Surrogate-model predictions

{"compound": "cubic Sr3SnO(100)/orthorhombic Ru2Si(001) interface", "method": "ML-r2SCAN+rVV10", "separation work [J/m²]": 2.1}
{"compound": "bcc Nb(110)/orthorhombic Ca2Si(100) interface", "method": "ML-r2SCAN+rVV10", "remark": "this method failed a lab check: work of separation", "separation work [J/m²]": 1.9}
{"compound": "Ta(110) in contact with RuO2(110)", "method": "ML-r2SCAN+rVV10", "remark": "this method has passed no lab check, and failed one on pairs that react", "ideal work of separation (W_sep) [J/m²]": 4.8}
{"compound": "Pm-3m LaCd(100) on Fd-3m YRh2(100)", "method": "ML-r2SCAN+rVV10", "separation work [J/m²]": 3.5}
{"compound": "Ga(010) in contact with V-terminated V2AlC(0001)", "method": "ML-r2SCAN+rVV10", "remark": "this method has passed no lab check, and failed one on pairs that react", "ideal work of separation (W_sep) [J/m²]": 3.6}
{"compound": "hexagonal Hf2S(0001)/tetragonal RbAgO(101) interface", "method": "ML-r2SCAN+rVV10", "remark": "this method failed a lab check: work of separation", "separation work [J/m²]": 0.6}
{"compound": "hexagonal Ru(0001)/hexagonal MoSe2(0001) interface", "method": "ML-r2SCAN+rVV10", "remark": "this method failed a lab check: work of separation", "separation work [J/m²]": 1.5}
{"compound": "P6/mmm YSi2(11-20) on Fm-3m Ca(111)", "method": "ML-r2SCAN+rVV10", "separation work [J/m²]": 1.9}
{"compound": "fcc Ni(100)/cubic LuNiSb(100) interface", "method": "ML-r2SCAN+rVV10", "remark": "this method failed a lab check: work of separation", "separation work [J/m²]": 2.8}
{"compound": "cubic ThN(111)/tetragonal Cr5B3(112) interface", "method": "ML-r2SCAN+rVV10", "separation work [J/m²]": 4.3}
{"compound": "β-Ta2N(11-2-1)/chalcopyrite CuAlTe2(110) interface", "method": "ML-r2SCAN+rVV10", "remark": "this method failed a lab check: work of separation", "separation work [J/m²]": 2}
{"compound": "tetragonal Cs2HgO2(001)/delafossite CuCrO2(1-102) interface", "method": "ML-r2SCAN+rVV10", "separation work [J/m²]": 0.4}
{"compound": "orthorhombic Ag2SO4(001)/orthorhombic LaInO3(110) interface", "method": "ML-r2SCAN+rVV10", "separation work [J/m²]": 1}
{"compound": "Pm-3n Mo3Ge(110) on P42/nmc HfO2(001)", "method": "ML-r2SCAN+rVV10", "remark": "this method failed a lab check: work of separation", "separation work [J/m²]": 2}
{"compound": "Im-3m Mo(100) on P6/mmm CoSn(10-10)", "method": "ML-r2SCAN+rVV10", "separation work [J/m²]": 3.9}
{"compound": "tetragonal HfSiS(001)/FeB-type ZrGe(010) interface", "method": "ML-r2SCAN+rVV10", "separation work [J/m²]": 1.3}
{"compound": "β′-NbRu(101)/trigonal CaSb2O6(10-11) interface", "method": "ML-r2SCAN+rVV10", "remark": "this method failed a lab check: work of separation", "separation work [J/m²]": 3.2}
{"compound": "rock-salt ThSe(100)/C15 YRh2(100) interface", "method": "ML-r2SCAN+rVV10", "separation work [J/m²]": 2.6}
{"compound": "tetragonal ZnSnP2(100)/tetragonal Sr2TiO4(001) interface", "method": "ML-r2SCAN+rVV10", "separation work [J/m²]": 0.3}
{"compound": "hexagonal Co(10-10)/α-BiNbO4(100) interface", "method": "ML-r2SCAN+rVV10", "remark": "this method failed a lab check: work of separation", "separation work [J/m²]": 1.6}
{"compound": "Pnma Pt3Ge2(100) on Pm-3m SrMg(110)", "method": "ML-r2SCAN+rVV10", "separation work [J/m²]": 3.3}
{"compound": "cubic NaCl(110)/orthorhombic Rb2ZnCl4(001) interface", "method": "ML-r2SCAN+rVV10", "separation work [J/m²]": 0.4}
{"compound": "marcasite-type CuSe2(101)/orthorhombic TiSi(001) interface", "method": "ML-r2SCAN+rVV10", "separation work [J/m²]": 1.9}
{"compound": "cubic DyH2(111)/hexagonal Ru7B3(0001) interface", "method": "ML-r2SCAN+rVV10", "separation work [J/m²]": 3.5}